Estimates, from a fitted model

For each compound: ML-estimated volume per atom [Å³/atom]; ML-estimated Young modulus [GPa]; ML-estimated hardness [gigapascals]; ML-estimated enthalpy of formation [eV/atom]
EuBi4O7 is 16.7 76 3.80 -1.7
CeNiIn5 is 23 96 2.49 -0.40
YSi3Cu (I4mm, no. 107) is 16.9 147 6.6 -0.48
H5BeC4SO3Cl3 is 14.0 15.0 1.45 -0.73
GdCo3(BO3)4 is 9.4 189 11.5 -2.3
Zr4Ni7Al is 14.5 187 9.9 -0.52
Ti9Rh2I6 is 23 62 3.20 -0.72
MnH8Se4Br2 is 18.0 15.7 0.78 -0.35